According to ML-PBEsol, Y₄Sb₃O (P4/nmm) has a bulk modulus B of 73 GPa. According to ML-r2SCAN, the V_La⁰ defect in Ni₃La₂Si₅ (Ibam) (La-rich chemical potentials) has an E_form of 4.52 eV. At the ML-r2SCAN level, Mn₃Ag in contact with amorphous SiO₂ (remark: a learned potential made the glass; this method failed a lab check) shows a gate electrode EWF of 4.00 eV. At the ML-HSE06 level, Cr₅LiTe₈ (F4̄3m) shows an estimated band-gap energy of 0.00 eV.